Estimates, from a fitted model

# ML-estimated isotropic shear modulus [gigapascals]; ML-estimated Debye temperature [kelvin]; ML-estimated formation enthalpy [eV/at.]; ML-estimated linear thermal expansion coefficient [10⁻⁶/K]; ML-estimated bulk modulus B [GPa]
Re2GeC | 110, 324, -0.01, 6.9, 275
Mn0.976Fe0.011Ca0.003Co0.001CO3 | 47, 521, -1.84, 12.7, 111
Nd2Mn3Au9P7 | 34, 206, -0.47, 14.6, 107
P6/mmm LaFePd4 | 46, 263, -0.55, 12.4, 133
Cr2SnB | 80, 436, -0.16, 12.0, 150
Cs7Ga2F13 | 11, 192, -3.07, 29.0, 27.8
Nb0.9Hf0.1B1.92 | 220, 814, -0.77, 7.1, 288
rhombohedral Ta4NiO11 (R3, no. 146) | 90, 452, -2.87, 5.9, 205
ZnZrPd2Sb2 | 38, 250, -0.71, 10.9, 101
Ga2Fe3Si3O12 | 80, 622, -2.43, 5.7, 175
cubic Ti0.885Fe0.0045Cr0.1075O0.0018 (Im-3m, no. 229) | 37, 330, 0.00, 10.0, 105
W5Ge3 | 110, 370, 0.03, 8.1, 261
SbB6 | 150, 836, -0.11, 5.1, 148
Nb0.7315V0.0305B2 | 210, 865, -0.66, 6.6, 257
orthorhombic Ba3BPSe7 (Pnma, no. 62) | 14, 178, -1.35, 18.1, 30.8
LuGe2 | 47, 284, -0.62, 13.7, 85
La0.41Y0.59Pt3 | 72, 264, -0.88, 10.4, 173
NdFe0.41Ga11.59 | 36, 276, -0.26, 18.7, 75
Cd2Si | 33, 273, 0.02, 16.2, 63
Al0.7905Pt0.1395B2 | 130, 789, -0.21, 9.1, 191
LaB2N2 | 100, 566, -1.27, 8.8, 142
Mg0.08Be0.7326Al2Zn0.0074Fe0.18O4 | 120, 906, -3.28, 6.4, 220
MgW3O10 | 48, 359, -2.31, 3.8, 95
TmAs0.9Sb0.1 | 54, 285, -1.54, 10.5, 84
cubic TiGaCu2 (Fm-3m, no. 225) | 57, 352, -0.29, 14.5, 130
Zr0.91Y0.09O1.971 | 80, 547, -3.79, 8.9, 183
Sm2Y | 20, 179, -0.04, 12.0, 38.8
TaAs0.0098C0.9702 | 220, 592, -0.74, 7.0, 343
NaMgAsO4 | 44, 497, -2.24, 13.9, 72
Tl3NiPbBr7 | 8, 117, -0.86, 27.9, 19.3
Ba0.92Ni4Sn6.82Sb5.18 | 43, 264, -0.32, 13.9, 84
HoMg6Si3HO13 | 77, 675, -3.15, 8.3, 135